Surrogate-model predictions

At the ML-estimated HSE06 level, the Hf monovacancy adjacent to Se occupying one O site in monoclinic HfO2 in P21/c (remark: shallow levels aren't counted) shows a transition level below conduction band (0/-2) of 3.06 eV.